Machine-learning estimates for known or invented materials (not calculations)

Within ML-r²SCAN+U, the (301) surface of MgTi2O4 in Imma (from the bulk band edges) is found to have an ionization potential of 3.66 eV.
Within ML-r²SCAN+rVV10, Th(100) [Fm-3m] on top of AuZn(110) [Pm-3m] (remark: this method failed a lab check) is found to have a work of separation of 2.79 J/m2.